PtLa<sub>4</sub>AsS<sub>2</sub> in P2/m
functional: ML-r2SCAN+rVV10
reflectance dip wavelength: 642 nm

Ni2Ru in I4/mmm
functional: ML-r2SCAN
reflectance dip wavelength: 469 nm

Mn<sub>5</sub>Zn<sub>4</sub>Ag<sub>3</sub>TeRu in P2<sub>1</sub>/m
functional: ML-r2SCAN
reflectance dip wavelength: 480 nm

Ru<sub>3</sub>YB<sub>2</sub> in P6/mmm
functional: ML-r2SCAN
reflectance dip wavelength: 500 nm

Sc6SiS4 in Cmcm
functional: ML-r2SCAN
reflectance dip wavelength: 433 nm

V4Ru3Co2 in C2/m
functional: ML-r2SCAN
reflectance dip wavelength: 562 nm

OsPtLaSc in F-43m
functional: ML-r2SCAN
reflectance dip wavelength: 449 nm

Tm2IrGa in P4/mmm
functional: ML-r2SCAN
reflectance dip wavelength: 444 nm

PdScPSe in R3m
functional: ML-r2SCAN
reflectance dip wavelength: 607 nm

PdZn<sub>2</sub>Th<sub>3</sub> in R3
functional: ML-r2SCAN
reflectance dip wavelength: 599 nm

Bi<sub>2</sub>W<sub>5</sub>Ta<sub>6</sub> in I4/mmm
functional: ML-r2SCAN
reflectance dip wavelength: 473 nm

Ag<sub>4</sub>HfSc in C2/m
functional: ML-r2SCAN
reflectance dip wavelength: 485 nm

Ru<sub>7</sub>Ho<sub>4</sub>Ge<sub>6</sub> in I4/m
functional: ML-r2SCAN
reflectance dip wavelength: 489 nm

Ru<sub>2</sub>MoCo<sub>4</sub>Ta in Pm
functional: ML-r2SCAN
reflectance dip wavelength: 529 nm

MnSb<sub>3</sub> in Pmm2
functional: ML-r2SCAN+rVV10
reflectance dip wavelength: 520 nm

Y2Pt3Al4Si in P-4m2
functional: ML-r2SCAN
reflectance dip wavelength: 492 nm